ML estimates for materials that may not exist (not simulated directly):

According to ML-r2SCAN, Al2SbRuO6 (Cm) (at 300 K) has a monoisotopic lattice thermal conductivity of 12.6 W m-1 K-1. At the ML-r2SCAN level, the Co(Pt) alloy at 450 K shows a grain boundary segregation free energy of -0.31 eV. At the ML-HSE06 level, S on the As site in ScAs (F-43m) (remark: further charges may be stable) shows a (0/+) donor level above the valence band of 2.10 eV. At the ML-r²SCAN with HSE06's shift level, amorphous Ga17Se75Te8 (remark: a learned potential made the glass; this method failed a lab check) shows an estimated Tauc gap energy ET of 1.17 eV. At the ML-r2SCAN level, a dilute solid solution of ruthenium in Nb (Im-3m) shows a heat of solution with respect to the pure elemental solute of -1.14 eV. According to ML-r²SCAN with HSE06 band edges, the interface between Ti3Sb and Si(111), with Se segregated at the interface (remark: this method failed a lab check) has an n-SBH of 0.31 eV. At the ML-r²SCAN+rVV10 with HSE06 band edges level, orthorhombic As2O5(100) covered by bcc Mo(100) (remark: this method failed a lab check) shows an n-SBH of 0.01 eV. At the ML model of the study of a defect (r²SCAN, against HSE06's band edges) level, As on S's site in GeSiS4 (I-4) (remark: further charges may be stable) shows a defect formation energy for a midgap Fermi level, minimized over the allowed atomic chemical potentials of 1.44 eV. According to ML-r²SCAN+rVV10, amorphous Ag52Ge28Te20 (remark: a learned potential made the glass) has an E-modulus of 43.9 GPa. According to ML-r²SCAN+rVV10, the (210) surface plane of Ge2SiS6 (P42/m) has an IP of 6.20 eV. At the ML-HSE06 level, Si vacancy in Ca3SiS (Pm-3m) (remark: further charges may be stable) shows a (0/+) donor level above the valence band of 0.48 eV. According to ML-r²SCAN+rVV10, Ba3BPS7 (Pnma) (at 300 K) has a monoisotopic lattice thermal conductivity of 0.71 W m-1 K-1. At the ML model of the study of a defect (r²SCAN, against HSE06's band edges) level, Er on Ca's site in Ca3SbBO3 (P63/mmc) (remark: further charges may be stable) shows a defect formation energy for a midgap Fermi level, minimized over the allowed atomic chemical potentials of 0.60 eV. At the ML-r2SCAN level, Sc6Te3Se2S (C2/m) (remark: without LO-TO splitting) shows a top zone-centre optical mode of 305 cm^-1. At the ML-r2SCAN level, a CrBe/HfO2 gate stack (remark: a learned potential made the glass; this method failed a lab check) shows an eWF of 3.78 eV. At the ML-r2SCAN level, the (102) surface plane of NbMoNi14 (P4/mmm) shows a work function φ of 4.73 eV. According to ML-r2SCAN, ordered Ca0.5Ba0.5RhAl2 (Amm2) has a compression modulus of 58 GPa. According to ML-r²SCAN+rVV10 with HSE06 band edges, the In(101)/1L-GeSe junction (remark: this method failed a lab check) has an n-SBH of 0.72 eV. At the ML-r²SCAN+rVV10 with HSE06 band edges level, Fm-3m BaF2(111) on Fm-3m LaN(100), fit 2 shows a valence band offset of the film with respect to the substrate of -5.99 eV. According to ML-r2SCAN, RaRu2O6 (P-31m) has a compression modulus of 99 GPa. At the ML model of a dielectric-dependent hybrid + SOC level, SrZr0.5Ti0.5O3/NaSbO3 on SrHf0.5Ge0.5O3(001) (remark: this method failed a lab check) shows a valence band offset of the first layer with respect to the second layer of 0.49 eV. According to ML-r2SCAN, a Pt3Ag/ZrO2 gate stack (remark: a learned potential made the glass) has an unrelaxed W_sep of 1.21 J/m^2. At the ML-r²SCAN+rVV10 with HSE06 band edges level, ilmenite-structured MgTiO3(10−14) with a NiAl(110) overlayer shows an n-SBH of 1.00 eV. At the ML-r2SCAN level, the (110) surface of W3Al2O (P4132) shows a γ_surf of 1.97 J/m^2. At the ML-r²SCAN+rVV10 level, ordered Rb1.5Li0.5MoO4 (P4/m) (remark: without LO-TO splitting) shows a top zone-centre optical mode of 934 cm^-1. At the ML-r²SCAN+U level, Cu3Ti2Ta2O12 (Pn-3) shows a compression modulus of 235 GPa. According to ML-r²SCAN+rVV10 with HSE06 band edges, a missing Ge atom in BaCa4Ge2S10 (P-1) (in the growth that favours it most) (remark: further charges may be stable) has a defect formation energy at mid-gap of 1.53 eV. According to ML-r²SCAN+rVV10, with HSE06's ε∞, LiW2O4I2Br3 (P-1) has a static relative permittivity of 13.4. At the ML-r2SCAN level, TiCr2Si6 (C222) shows a formation energy per atom of -0.28 eV/atom. According to ML-r²SCAN+rVV10 with HSE06 band edges, hexagonal InN(10-10) covered by cubic InP(111)B has a valence band offset of the film with respect to the substrate of 0.61 eV. At the ML-HSE06 level, the (30-1) surface plane of C10H15NO2S (P21) (from the bulk band edges) shows an IP of 6.20 eV. According to ML-r2SCAN, the (100) surface plane of TiZnSn2 (Cmcm) has a γ_surf of 0.74 J/m^2.